Estimates, from a fitted model

For each compound: ML-estimated Debye temperature [kelvin]; ML-estimated volume per atom V₀ [Å^3]; ML-estimated bulk modulus [GPa]
LuPd2Ge is 240, 17.05, 134
In4Co is 230, 22.3, 67
Li2NdAs2 (space group I4/mmm) is 320, 19.92, 51
TiAs2Se6 is 180, 24.9, 21.3
Al7.6Ti0.4Co17Cr17Cu8Fe17Ni33 is 440, 11.76, 171
EuP3Pd3Rh2 is 250, 15.71, 141
TiV2 is 290, 15.28, 138
LiMnSi is 460, 14.23, 60
La0.23Y0.77 is 200, 33.8, 37.5
Ni0.08Co0.92Pt is 320, 13.25, 229
Zr2Co0.3Ni0.7 (space group I4/mcm) is 230, 18.58, 105
BaMn2S3 is 290, 22.9, 51
Mn5Hf2 is 350, 14.50, 143
MnPtP is 250, 14.69, 136
SrNiGe3 is 320, 19.12, 77
F2 is 160, 15.15, 4.01
YSi2BMo2 is 490, 15.17, 170
Eu3YNiGe3B3 is 300, 18.77, 76
BaHoAgTe3 is 170, 31.6, 38.3
As2Fe2Nd is 290, 17.18, 84
TaNi2Pb is 170, 15.07, 157
YCr2Ge2 is 340, 17.45, 94
ZrB4Se3 is 380, 15.30, 58
W0.2Mo0.8 is 430, 15.57, 276